MoPuF<sub>6</sub> [R-3, no. 148] | ML-r2SCAN+U | shear modulus 18.7 GPa